# Approximate values from a learned model for possibly hypothetical materials (not calculations)

Nb(110)/LaPO4(010)
functional: ML-r2SCAN+rVV10 with HSE06 band edges
barrier height Φ_Bn: 2.78 eV